Task: estimate the ML-r2SCAN meta-GGA result for Mg2MnSi2 (space group C2/m).
Answer: Poisson ratio 0.23

Task: estimate the ML-r2SCAN meta-GGA result for LaRhNiP2 (space group I-4m2).
Answer: Poisson ratio 0.33

Q: What does ML-r2SCAN meta-GGA give for Sc6AuBi2 (space group P-62m)?
A: The Poisson ratio is 0.27.

Q: What does ML-r2SCAN meta-GGA give for Fe2AuAl6Si4 (space group R-3m)?
A: The Poisson ratio is 0.28.

Task: estimate the ML-r2SCAN meta-GGA result for Al2SnS (space group I-42d).
Answer: Poisson ratio 0.29

Task: estimate the ML-r2SCAN meta-GGA result for LaIrAs (space group P-62m).
Answer: Poisson ratio 0.35

Task: estimate the ML-r2SCAN meta-GGA result for MoRu3B4 (space group Imm2).
Answer: Poisson ratio 0.27

Task: estimate the ML-r2SCAN meta-GGA result for MgScP (space group Pnma).
Answer: Poisson ratio 0.23

Task: estimate the ML-r2SCAN meta-GGA result for Sc3NbV2Te12 (space group C2/c).
Answer: Poisson ratio 0.28

Task: estimate the ML-r2SCAN meta-GGA result for RhPd4 (space group R-3m).
Answer: Poisson ratio 0.34

Task: estimate the ML-r2SCAN meta-GGA result for Ba12Nd4In3AuO24 (space group R-3c).
Answer: Poisson ratio 0.30

Q: What does ML-r2SCAN meta-GGA give for Ba2Ni2O5 (space group Pmma)?
A: The Poisson ratio is 0.30.